crystal; space group; system; functional; remark; result
CuP5NH5I3; #2; -; ML-r2SCAN+rVV10; -; bulk modulus 13.3 GPa
CdS/ZnSe0.1875Te0.8125 on InP(001); -; -; ML-HSE06 + SOC; this method failed a lab check; hole barrier from the first layer into the second -1.38 eV
ScMg2AgS4; #11; -; ML-r2SCAN+rVV10; -; hole mass 0.76 m_e
NaNb3O8; P21/c; -; ML-r2SCAN, quasi-harmonic to first order; -; mean linear thermal expansion at 300 K by r2SCAN 7.7 10⁻⁶/K
melt-quenched amorphous Ge–As–Te (37 at.% Ge, 11 at.% As and 52 at.% Te); -; -; ML-r²SCAN; a learned potential made the glass; static dielectric constant 26.0
K3Ir2H9; R-3c; -; ML-r²SCAN; without LO-TO splitting; top optical phonon 2194 cm-1
Y2CuGa2; C2/m; (010) surface; ML-RPBE; -; adsorption energy of H by RPBE -0.74 eV
a-SiO2/a-HfO2 heterostructure with a ternary oxide interlayer of 50 cation% W and 50 cation% Zr; -; -; ML-r²SCAN; "a learned potential made the glass; this method failed a lab check; the HfO2 is largely crystalline"; threshold shift -0.150 V